Estimates for ideal, clean interfaces

cubic LaRh2(100)/orthorhombic titanium monosilicide (110) junction | surrogate r²SCAN+rVV10 | separation work: 3.4 J/m2
cubic hafnium dodecaboride (100)/tetragonal tribarium silicate (001) junction | surrogate r²SCAN+rVV10 (remark: this method failed a lab check: work of separation) | separation work: 1.8 J/m2
orthorhombic indium monosulfide (100)/cubic rubidium selenide (110) junction | surrogate r²SCAN+rVV10 | separation work: 0.5 J/m2
Pm-3m SmRh(100) on P41212 Ti5Si4(001) | surrogate r²SCAN+rVV10 | separation work: 4.6 J/m2
L21 Co2MnAl(110)/antiperovskite Ti3AlN(110) junction | surrogate r²SCAN+rVV10 | separation work: 4.3 J/m2
hexagonal Sc5Ge3(0001)/hexagonal nickel antimonide (10-10) junction | surrogate r²SCAN+rVV10 | separation work: 2.3 J/m2
Pm-3m CoGa(111) on P213 PdGa(100) | surrogate r²SCAN+rVV10 | separation work: 3.3 J/m2
monoclinic Ni3Sn4(001)/cubic magnesium sulfide (100) junction | surrogate r²SCAN+rVV10 (remark: this method failed a lab check: work of separation) | separation work: 0.5 J/m2